Estimated by a model fitted to DFT

Hf0.5Zr0.5O2 in hafnia's polar orthorhombic form, with Hf and Zr in alternate (001) planes, complex of Y on the Hf sublattice and the N_O substitutional defect at nearest-neighbour separation
functional: ML-estimated HSE06
binding energy of the neutral pair: 1.51 eV

BN in F-43m, first-neighbour pair formed by a single In atom replacing B and Ga on the B sublattice
functional: estimated HSE06
reaction energy gain for Ga_B(0) + In_B(0) → Ga_B–In_B(0): -0.39 eV

wurtzite GaN, S_N-V_Ga complex
functional: ML-estimated HSE06
remark: shallow levels aren't counted
thermodynamic 0/-1 level above the valence band: 1.5 eV

germanium, 1NN complex of Zn on the Ge sublattice with the Be_Ge substitutional defect
functional: ML-predicted HSE06
complex binding energy, Be_Ge(-2) + Zn_Ge(-2) → Be_Ge–Zn_Ge(-4): -1.45 eV

zinc-blende ZnSe in F-43m, S_Se-Cu_i pair
functional: estimated HSE06
remark: shallow levels aren't counted
E(+1/-1) − E_VBM: 2.29 eV

HfSiO4 in I41/amd, interstitial Fe next to interstitial Ni
functional: ML-estimated HSE06
energy lowering upon pairing, Fe_i(0) + Ni_i(-2) → Fe_i–Ni_i(-2): 0.95 eV

rhombohedral LaAlO3 in R-3c, fluorine replacing an oxygen atom next to interstitial chromium
functional: estimated HSE06
binding energy (positive if they attract) (between neutral defects): 0.71 eV

zinc-blende GaAs in F-43m, extra Ga atom between lattice sites in the first coordination shell of Te occupying one As site
functional: ML-predicted HSE06
binding energy (positive if they attract) (Te_As(+1) + Ga_i(+1) → Te_As–Ga_i(+2)): -0.22 eV

monoclinic ZrO2, Be on Zr's site next to Ti on Zr's site
functional: ML-HSE06
pair binding energy at total charge -2: 0.29 eV

zircon, ZrSiO4, La_Zr-Cl_i complex
functional: estimated HSE06
remark: shallow levels aren't counted
transition level for -1/-2 relative to the VBM: 4.3 eV

CaF2, Mo_Ca-V_Ca pair in charge state +2, fluorite-type
functional: ML-r2SCAN
rate-limiting migration barrier: 2.91 eV

bulk 2H-WSe2, Ag in place of one W atom next to Al on the W site
functional: ML-estimated HSE06
binding energy of the complex formed via Ag_W(-1) + Al_W(-2) → Ag_W–Al_W(-3): 0.19 eV

4H-SiC, N on the C site paired with O on the Si site
functional: ML-predicted HSE06
binding energy for N_C(+1) + O_Si(-1) → N_C–O_Si(0): 2.19 eV

corundum (Al2O3), In_Al substitutional defect and one Li atom in an interstitial position side by side
functional: ML-predicted HSE06
binding energy, neutral complex from neutral partners: 1.04 eV

C in Fd-3m, Be on C's site next to interstitial N
functional: ML-predicted HSE06
remark: shallow levels aren't counted
energy of the +2/+1 transition below the conduction band bottom: 4.75 eV

β-Si3N4, Zr on Si's site next to interstitial Fe
functional: ML-estimated HSE06
complex binding energy, Zr_Si(0) + Fe_i(+3) → Zr_Si–Fe_i(+3): 0.43 eV